Please note that all values here are machine-learned estimates of the indicated method's results, not actual calculations or measurements. Some random noise has been added.

If ML-estimated r2SCAN is used for the Ga/SiGe(001) heterointerface hosting Se at a site normally held by Si (remark: an idealized interface), the resulting bulk-to-interface transfer energy (dopant energy at the best interface site minus that in the semiconductor) is about -1.9 eV.
For a system consisting of Te on a host lattice site at the junction of ZrVSi and SiGe(001) (remark: an idealized interface), the ML-estimated r2SCAN solute segregation energy (energy with the dopant at its preferred interface site less that with it in the semiconductor) is -2.2 eV.
Density functional theory with ML-estimated r2SCAN puts the energy of segregation (dopant at the optimal interface site minus dopant in the semiconductor) for substitutional S on the Si site located at the Si(111)/YTe (relaxed from COD 9008769) boundary (remark: an idealized interface) at -2.5 eV.
For reference, the ML-estimated r2SCAN segregation energy (energy change on moving the dopant from inside the semiconductor to its most stable interface site) for an extra F atom between lattice sites located at the Si(111)/Ni3Ge boundary (remark: an idealized interface) is -0.9 eV.
The table lists the ML-estimated r2SCAN interfacial dopant segregation energy for an extra O atom between lattice sites placed at the In (body-centred tetragonal)-on-Si(110) interface (remark: an idealized interface) as about -0.59 eV.
What does ML-estimated r2SCAN give for the segregation energy (energy change on moving the dopant from inside the semiconductor to its most stable interface site) of an interstitial Mn atom at the interface of SiGe(110) with an overlayer of V (bcc) (remark: an idealized interface)? -3.22 eV.
This section concerns Sb occupying one Ge site at the Bi/Ge(111) interface (remark: an idealized interface), whose best-site segregation energy (interface minus semiconductor interior) in ML-estimated r2SCAN is about -0.24 eV.
Applied to interstitial Nb at the boundary between SiGe(001) and a film of TiSi (FeB type) (remark: an idealized interface), ML-estimated r2SCAN gives the segregation energy (minimum dopant energy over interface sites minus its energy within the semiconductor) as -2.6 eV.
